These calculated values have been blurred a little, so none is exact

Calculations on B substituting for Mg and Al at a site normally held by Mg side by side in MgO (Fm-3m) with approximate HSE06 (remark: Al_Mg–B_Mg(-1) has rearranged away from the named sites; Al_Mg–B_Mg can rearrange into a lower defect) yield a thermodynamic +1/-1 level above the valence band of 6 eV.
With approximate HSE06, we obtain for N on O's site in HfZrO4 (Pc) (an ordered alloy) (remark: the host may rearrange around N_O(+7); N_O(+7) may not be converged; the host may rearrange around N_O(+5); N_O(+5) may not be converged) a transition level above valence band (+7/+5) of 0.32 eV.
With approximate HSE06, we obtain for a missing molybdenum atom beside the molybdenum vacancy in 2H-MoS2 (P63/mmc) (remark: v_Mo–v_Mo(-3) may not be converged; v_Mo–v_Mo can rearrange into a lower defect) a -2/-3 level relative to the VBM of 1.13 eV.
Calculations on Mg occupying one Zr site in the first coordination shell of Nb substituting for Zr in monoclinic ZrO2 with approximate HSE06 (remark: the host may rearrange around Mg_Zr–Nb_Zr(+1)) yield a thermodynamic charge transition level (+1/-1) from the valence band of 1.38 eV.
With approximate HSE06, we obtain for the V_N defect adjacent to substitutional Ge on the Si site in β-Si3N4 a +3/+1 charge-state transition energy above the VBM of 0.32 eV.
With approximate HSE06, we obtain for Al on the Zn site next to Sn in place of one Ga atom in crystalline InGaZnO4, with Ga and Zn ordered in rows (remark: at or just beyond a band edge in HSE06) a transition level above valence band (+2/0) of 3.17 eV.
With approximate HSE06, we obtain for the In_Ga substitutional defect directly beside Mn at a site normally held by Ga in wurtzite GaN (P63mc) a transition level above valence band (+1/0) of 0.73 eV.
Calculations on an extra H atom between lattice sites immediately neighbouring the Sb vacancy in zinc-blende GaSb with approximate HSE06 (remark: v_Sb–H_i(-1) can rearrange into a lower defect; v_Sb–H_i can rearrange into a lower defect) yield a (0/-1) level measured from the valence band maximum of 0.53 eV.
Calculations on S in place of one N atom in wurtzite AlN with approximate HSE06 (remark: at or just beyond a band edge in HSE06) yield a position of the 0/-1 level above the VBM of 5.55 eV.
Calculations on a phosphorus atom occupying a germanium site next to a missing germanium atom in diamond-cubic Ge (Fd-3m) with approximate HSE06 yield a (0/-1) level measured from the valence band maximum of 0.55 eV.
Calculations on a complex of a single B atom replacing Si and Si substituting for Hf at nearest-neighbour separation in hafnon, HfSiO4 with approximate HSE06 yield a ε(-2/-3) above the valence band maximum of 6.5 eV.
With approximate HSE06, we obtain for the Sr_Hf-Ta_Hf complex in polar orthorhombic HfO2 (remark: some electrons of Sr_Hf–Ta_Hf(-5) may be the host's own; Sr_Hf–Ta_Hf(-5) may not be converged; some electrons of Sr_Hf–Ta_Hf(-6) may be the host's own; Sr_Hf–Ta_Hf(-6) may not be converged) a transition level above valence band (-5/-6) of 5.86 eV.
With approximate HSE06, we obtain for a vacancy on the O sublattice and Ge occupying one Y site on neighbouring sites in bixbyite Y2O3 a +1/-1 ionization level above the VBM of 4.3 eV.
Calculations on a H atom at an interstitial site beside B substituting for Si in 4H-SiC with approximate HSE06 (remark: at or just beyond a band edge in HSE06) yield a -1/-2 charge-state transition energy above the VBM of 2.89 eV.
With approximate HSE06, we obtain for the As_Ga-Sn_Ga pair in zinc-blende GaAs (F-43m) a transition level above valence band (+3/+2) of 0.27 eV.
Calculations on the V_O defect and a single Al atom replacing Sc on neighbouring sites in bixbyite Sc2O3 with approximate HSE06 yield a 0/-1 level, VBM-referenced of 5.14 eV.
Calculations on carbon replacing an aluminum atom in corundum (Al2O3) with approximate HSE06 yield a position of the 0/-1 level above the VBM of 4.66 eV.
Calculations on a F_i interstitial beside tin replacing a silicon atom in α-quartz SiO2 (P3221) with approximate HSE06 (remark: Sn_Si–F_i can rearrange into a lower defect) yield a 0/-1 charge-state transition energy above the VBM of 1.13 eV.
With approximate HSE06, we obtain for N substituting for O paired with Fe substituting for Ga at nearest-neighbour distance in β-Ga2O3 a ε(+1/0) above the valence band maximum of 1.41 eV.
With approximate HSE06, we obtain for N substituting for O paired with Sr on the La site in hexagonal La2O3 (remark: N_O–Sr_La(+6) may not be converged; the host may rearrange around N_O–Sr_La(+4); N_O–Sr_La(+4) may not be converged) an energy of the +6/+4 transition above the valence band top of 0.2 eV.
Calculations on the Al_B-C_B complex in h-BN with approximate HSE06 (remark: some electrons of Al_B–C_B(-2) may be the host's own; the host may rearrange around Al_B–C_B(-2)) yield a transition level above valence band (-1/-2) of 5.5 eV.
Calculations on the O_Se-Re_W pair in bulk 2H-WSe2 with approximate HSE06 yield a transition level above valence band (+1/0) of 1.27 eV.
With approximate HSE06, we obtain for the C-on-O substitution adjacent to the Sn_In substitutional defect in c-In2O3 a transition level for +2/0 relative to the VBM of 2.45 eV.
Calculations on the N_S-N_S complex in bulk 2H-WS2 with approximate HSE06 (remark: N_S–N_S(-1) has its parts in two layers) yield a 0/-1 level, VBM-referenced of -0.18 eV.